These calculated values have been blurred a little, so none is exact.

Q: What is the approximate HSE06 (Ansatz, unrelaxed) energy change on segregation from the bulk for P for Si in the film (site 11, with 8 Ti and 1 Si as neighbours) at a contact of amorphous Ti0.50Si0.50 on Si, sample 14? A: about -1.3 eV.
The energy change on segregation from the bulk for Ga for Si in plane 2 (site 6, with 2 Ti and 4 Si as neighbours) at a contact of amorphous Ti0.50Si0.50 on Si, wide sample 3, according to approximate r2SCAN (VASP, unrelaxed), is about -0.75 eV.
According to approximate DFT (r2SCAN), the metastable (4-/5-) CTL above the VBM for Sr on Hf's site next to W on Hf's site in HfZrO4 (Pc, an ordered alloy) (remark: some electrons of Sr_Hf–W_Hf(-5) may be the host's own; Sr_Hf–W_Hf(-5) may not be converged) equals about 4.1 eV.
In the case of Sn for Si in the film (site 11, with 6 Ti and 2 Si as neighbours) at a contact of amorphous Ti0.62Si0.38 on Si, sample 2, the change in electron Schottky barrier height from approximate r2SCAN (VASP, relaxed) is 0.1 eV.
Note on Pnma Sb2Se3(101) on R-3m KPrO2(10-14): ideal work of separation with approximate r2SCAN+rVV10 is about 0.2 J m-2.
For a system consisting of KTa0.75Nb0.25O3/SrSnO3 on SrHfO3(001) (remark: this method failed a lab check: barrier for electrons), the approximate dielectric-dependent hybrid+SOC barrier height for electrons going from KTa0.75Nb0.25O3 to SrSnO3 is 0.52 eV.
According to approximate DFT (r2SCAN), the diffusivity activation energy EA for W-vacancy-assisted migration of W-site Al in bcc W equals about 5.73 eV.
In this work, the E_seg (from bulk Ge) for GaAs on Ge(110) with In incorporated on Ge sites at the interface (1.46×10¹⁴ cm⁻²) at the approximate DFT (r2SCAN) level is -0.2 eV.
